Estimates from a network trained on simulations for real and hypothetical materials (not simulated directly)

Crystal	Method	Remark	Result
InAs0.9375Sb0.0625/InAs0.375P0.625 on InP(001)	ML-HSE06 + spin-orbit coupling	this method failed a lab check	VBO (InAs0.9375Sb0.0625 − InAs0.375P0.625) 0.45 eV
CdTe0.125Se0.875/Mg0.875Cd0.125Te grown on Hg0.625Mg0.375Te(001)	ML-HSE06 + spin-orbit coupling	this method failed a lab check	VBO (CdSe0.875Te0.125 − Cd0.125Mg0.875Te) 0.18 eV
Al0.8125In0.1875P/In0.4375Al0.5Ga0.0625P grown on Al0.3125Ga0.6875As(001)	ML-HSE06 + spin-orbit coupling	this method failed a lab check	VBO (In0.1875Al0.8125P − In0.4375Al0.5Ga0.0625P) -0.07 eV
Ga0.4375In0.5625As/Al0.6875In0.3125As grown on InP(001)	ML-HSE06 + spin-orbit coupling	this method failed a lab check	VBO (In0.5625Ga0.4375As − In0.3125Al0.6875As) 0.30 eV
In0.3125Al0.6875As0.375P0.625/In0.4375Ga0.5625As0.3125P0.6875 grown on ZnSe(001)	ML-HSE06 + spin-orbit coupling	this method failed a lab check	VBO (In0.3125Al0.6875As0.375P0.625 − In0.4375Ga0.5625As0.3125P0.6875) -0.36 eV
Ga0.8125Al0.1875As/Al0.8125In0.1875As grown on In0.375Al0.625As(001)	ML-HSE06 + spin-orbit coupling	this method failed a lab check	VBO (Al0.1875Ga0.8125As − In0.1875Al0.8125As) 0.42 eV
Al0.25In0.75As/Al0.625In0.375P grown on InP(110)	ML-HSE06 + spin-orbit coupling	this method failed a lab check	VBO (In0.75Al0.25As − In0.375Al0.625P) 0.53 eV
InP/ZnTe grown on InP(001)	ML-HSE06 + spin-orbit coupling	this method failed a lab check	VBO (InP − ZnTe) -0.54 eV
Al0.5Ga0.5As0.5Sb0.5/AlSb0.875As0.125 grown on GaAs(001)	ML-HSE06 + spin-orbit coupling	this method failed a lab check	VBO (Al0.5Ga0.5As0.5Sb0.5 − AlAs0.125Sb0.875) -0.20 eV
InP0.4375As0.5625/Ga0.625Al0.375Sb grown on In0.625Al0.375As(001)	ML-HSE06 + spin-orbit coupling	this method failed a lab check	VBO (InAs0.5625P0.4375 − Al0.375Ga0.625Sb) -0.76 eV
Ga0.5Al0.5As/In0.0625Al0.25Ga0.6875As grown on In0.2Ga0.8As(001)	ML-HSE06 + spin-orbit coupling	this method failed a lab check	VBO (Al0.5Ga0.5As − In0.0625Al0.25Ga0.6875As) -0.14 eV
MgSe0.625S0.375/Zn0.8125Cd0.1875S0.0625Se0.9375 grown on CdS(001)	ML-HSE06 + spin-orbit coupling	this method failed a lab check	VBO (MgS0.375Se0.625 − Zn0.8125Cd0.1875S0.0625Se0.9375) -1.04 eV